Machine-learning estimates, not calculations

| crystal | method | remark | result |
|---|---|---|---|
| Au(100)/CuAu(101) stack | ML-predicted r²SCAN+rVV10 | - | work of separation (WoS) 2.6 J m⁻² |
| R-3c Ga2O3(01-12) on Pnma Ca2Ge(001) | ML-predicted r²SCAN+rVV10 | - | work of separation (WoS) 1.8 J m⁻² |
| Ru$_{2}$Si(100)/Cu$_{3}$TaS$_{4}$(110) stack | ML-predicted r²SCAN+rVV10 | this method failed a lab check: work of separation | work of separation (WoS) 2.12 J m⁻² |
| V$_{3}$Si(100)/Pt$_{2}$Si$_{3}$(0001) stack | ML-predicted r²SCAN+rVV10 | - | work of separation (WoS) 3.79 J m⁻² |
| Sn(100)/Ta$_{3}$AlC$_{2}$(0001) stack | ML-predicted r²SCAN+rVV10 | - | work of separation (WoS) 3.14 J m⁻² |
| Ca$_{3}$BiN(100)/MgSb$_{2}$O$_{6}$(001) stack | ML-predicted r²SCAN+rVV10 | - | work of separation (WoS) 2.87 J m⁻² |
| Fm-3m VN(100) on Pnma Ru2Si(010) | ML-predicted r²SCAN+rVV10 | - | work of separation (WoS) 2.72 J m⁻² |
| LaGa$_{2}$(0001)/TbZn(100) stack | ML-predicted r²SCAN+rVV10 | - | work of separation (WoS) 2.71 J m⁻² |
| F-43m GaAs(110) on Pm-3m CsCl(110) | ML-predicted r²SCAN+rVV10 | - | work of separation (WoS) 0.28 J m⁻² |
| P-6m2 MoP(10-11) on Fm-3m LaS(100) | ML-predicted r²SCAN+rVV10 | - | work of separation (WoS) 2.42 J m⁻² |
| Fm-3m HfC(100) on I4/mmm In(001) | ML-predicted r²SCAN+rVV10 | - | work of separation (WoS) 1.63 J m⁻² |
| P63/mmc C(0001) on Pmmn TaNi3(001) | ML-predicted r²SCAN+rVV10 | - | work of separation (WoS) 0.9 J m⁻² |
| AlSb(110)/YF$_{3}$(010) stack | ML-predicted r²SCAN+rVV10 | - | work of separation (WoS) 0.6 J m⁻² |
| Ag(111)/Al-terminated γ-LiAlO2-structured LiAlO$_{2}$(101) | ML-predicted r²SCAN+rVV10 | this method failed a lab check: a work of adhesion's change between two substrates | interfacial cleavage energy 0.91 J m⁻² |
| Pm-3m SrHg(110) on P3121 BaZnO2(10-10) | ML-predicted r²SCAN+rVV10 | this method failed a lab check: work of separation | work of separation (WoS) 1.57 J m⁻² |
| BaNb$_{7}$O$_{9}$(001)/TiAl(101) stack | ML-predicted r²SCAN+rVV10 | - | work of separation (WoS) 1.64 J m⁻² |